* tetragonal ZnGeAs$_{2}$(110) on tetragonal SnF$_{4}$(001): ML-r2SCAN+rVV10 shortest film–substrate distance 2.15 Å